These notes report only estimates from a machine-learned model of what the named methods would give, not calculations or measurements. Some random noise has been added.

The ML-hybrid DFT (HSE06) data give the binding energy (positive if they attract) (between neutral defects) for the complex formed by a fluorine interstitial defect and a zirconium interstitial defect in cubic zinc monoselenide as 3.0 eV.
This section concerns the complex formed by cadmium substituting for hafnium and silicon substituting for oxygen (Cd<sub>Hf</sub>–Si<sub>O</sub>) in monoclinic hafnium zirconate (HfZrO<sub>4</sub>) (Pc, ordered alloy phase), whose binding energy (positive if they attract) (between neutral defects) in ML-hybrid DFT (HSE06) is 3.8 eV.
In ML-DFT (r2SCAN), the minimum segregation energy (interface minus semiconductor interior, at the most favourable site) associated with an interstitial Zn atom where Zr$_2$Cu (relaxed from COD 1524981) meets Si (001) (remark: an idealized interface) is about -3.0 eV.
The binding energy Eb for neutral pair from neutral constituents (positive = bound) that ML-hybrid DFT (HSE06) assigns to interstitial Ru next to substitutional Ti in elemental silicon-I is 1.14 eV.
